# Learned estimates of DFT results for materials that may not exist (not simulated directly)

an ML model of a dielectric-dependent hybrid + spin-orbit coupling run on NaTaO3/KTa0.5Nb0.5O3 heterostructure (substrate: Ba0.5Pb0.5Zr0.5Ge0.5O3(001)) (remark: this method failed a lab check) finished: hole barrier from the first layer into the second = -0.1 eV
ML-r²SCAN+U run on NaVO(PO4) (space group Pnma) finished: energy of formation = -2.6 eV per atom
ML-r²SCAN+rVV10 run on trigonal Rb2MgSc2Te5 (space group P3), temperature: 300 finished: mean lattice thermal conductivity with one isotope of each element at 300 K by the Boltzmann equation in r2SCAN = 1.1 W/(m K)
ML-r2SCAN meta-GGA run on glassy Si0.4Ta0.35La0.25O1.02N0.68 (remark: a learned potential made the glass) finished: formation energy = -2.3 eV/atom